Estimated by a model fitted to DFT

VP(10$\bar{1}$0) on an IrGe$_{4}$(0001) substrate by estimated r2SCAN+rVV10 => interfacial work of separation 1.97 J/m^2
monoclinic Ga$_{2}$O$_{3}$(100) on an AlInP$_{2}$(100) [zincblende (110)] substrate by estimated r2SCAN+rVV10 => interfacial work of separation 0.81 J/m^2
GdSb(100) on a K$_{3}$AuO(110) substrate by estimated r2SCAN+rVV10 (remark: this method failed a lab check: work of separation) => interfacial work of separation 1.01 J/m^2
Pnma NiSi(011) on Pna21 CdP2(010) by estimated r2SCAN+rVV10 (remark: this method failed a lab check: work of separation) => interfacial work of separation 1.11 J/m^2
Fe(110) on a ScSe(100) substrate by estimated r2SCAN+rVV10 => interfacial work of separation 1.98 J/m^2
Ni(001)–MgB$_{2}$(10$\bar{1}$1) (aluminium diboride structure) interface by estimated r2SCAN+rVV10 (remark: this method has passed no lab check, and failed one on pairs that react) => interfacial work of separation 4.25 J/m^2
Re(0001)–CaZrO$_{3}$(001) (orthorhombic perovskite structure) interface by estimated r2SCAN+rVV10 (remark: this method failed a lab check: a work of adhesion's change between two substrates) => interfacial work of separation 1.61 J/m^2
K(110) on an IrSb$_{3}$(110) substrate by estimated r2SCAN+rVV10 (remark: this method failed a lab check: work of separation) => interfacial work of separation 1.22 J/m^2
CuInS$_{2}$(101) on a SrAs(10$\bar{1}$0) substrate by estimated r2SCAN+rVV10 => interfacial work of separation 1.26 J/m^2
Ta(110)–Ti-terminated TiB$_{2}$(0001) (aluminium diboride structure) interface by estimated r2SCAN+rVV10 (remark: this method has passed no lab check, and failed one on pairs that react) => interfacial work of separation 5.16 J/m^2
MgAl$_{2}$Se$_{4}$(0001) on a GaAs(100) substrate by estimated r2SCAN+rVV10 => interfacial work of separation 0.22 J/m^2
PdHg(110) on a Ti$_{5}$Si$_{3}$(0001) substrate by estimated r2SCAN+rVV10 => interfacial work of separation 2.97 J/m^2
Fm-3m LaMg3(110) on I-42d CdSnAs2(110) by estimated r2SCAN+rVV10 (remark: this method failed a lab check: work of separation) => interfacial work of separation 1.69 J/m^2
Fm-3m SnF3(110) on Fm-3m SnTe(110) by estimated r2SCAN+rVV10 => interfacial work of separation 0.38 J/m^2
Ca(001)–TaN-terminated TaN(11$\bar{2}$1) (ε-TaN structure) interface by estimated r2SCAN+rVV10 (remark: this method has passed no lab check, and failed one on pairs that react) => interfacial work of separation 1.95 J/m^2
tetragonal ZrO$_{2}$(001) on a PbSe(100) substrate by estimated r2SCAN+rVV10 => interfacial work of separation 0.49 J/m^2
Ag$_{2}$F(10$\bar{1}$0) on a tetragonal BaTiO$_{3}$(100) substrate by estimated r2SCAN+rVV10 (remark: this method failed a lab check: work of separation) => interfacial work of separation 1.39 J/m^2
Ca$_{3}$WO$_{6}$(001) on a cubic CuI(110) substrate by estimated r2SCAN+rVV10 => interfacial work of separation 0.44 J/m^2
FeNi$_{3}$(100) on a HfRu(100) substrate by estimated r2SCAN+rVV10 => interfacial work of separation 4.73 J/m^2
HfMo$_{2}$(111) on a TlI(010) substrate by estimated r2SCAN+rVV10 (remark: this method failed a lab check: work of separation) => interfacial work of separation 1.42 J/m^2
BaCu$_{2}$Se$_{2}$(100) on a RbDyS$_{2}$(0001) substrate by estimated r2SCAN+rVV10 => interfacial work of separation 0.55 J/m^2
Au(100) on a Re(10$\bar{1}$0) substrate by estimated r2SCAN+rVV10 => interfacial work of separation 3.39 J/m^2
ScAl$_{3}$(100) on a RuGa$_{2}$(001) substrate by estimated r2SCAN+rVV10 (remark: this method failed a lab check: work of separation) => interfacial work of separation 2.98 J/m^2
CsPbCl$_{3}$(100) on a LiF(100) substrate by estimated r2SCAN+rVV10 => interfacial work of separation 0.22 J/m^2
BaB$_{2}$O$_{4}$(11$\bar{2}$0) on an AlNbO$_{4}$(001) substrate by estimated r2SCAN+rVV10 => interfacial work of separation 0.69 J/m^2
Mo(110)–TiAl-terminated Ti$_{3}$AlC(001) (antiperovskite structure) interface by estimated r2SCAN+rVV10 (remark: this method has passed no lab check, and failed one on pairs that react) => interfacial work of separation 3.86 J/m^2
PtSb(10$\bar{1}$0) on a Bi$_{2}$GeO$_{5}$(100) substrate by estimated r2SCAN+rVV10 (remark: this method failed a lab check: work of separation) => interfacial work of separation 0.36 J/m^2
NbSb$_{2}$(20$\bar{1}$) on a TiAl(001) substrate by estimated r2SCAN+rVV10 => interfacial work of separation 3.47 J/m^2
Tl$_{2}$O(0001) on a B$_{6}$As(01$\bar{1}$2) substrate by estimated r2SCAN+rVV10 => interfacial work of separation 0.78 J/m^2
Fd-3m Bi2Ir2O7(100) on P-31m Ta2N(10-10) by estimated r2SCAN+rVV10 => interfacial work of separation 5.05 J/m^2
WTe$_{2}$(001) on a SrZn$_{2}$P$_{2}$(0001) substrate by estimated r2SCAN+rVV10 (remark: this method failed a lab check: work of separation) => interfacial work of separation 0.39 J/m^2
Mg$_{2}$SiO$_{4}$(010) on a KNdTe$_{2}$(10$\bar{1}$4) substrate by estimated r2SCAN+rVV10 => interfacial work of separation 1.17 J/m^2